Surrogate-model predictions

ML-estimated DFT-HSE06 predicts that the Cl$_\text{i}$-Fe$_\text{Mg}$ associate in Mg1 O1 (remark: shallow levels aren't counted) has a charge-state transition level (0/-) referenced to the VBM of 4.41 eV.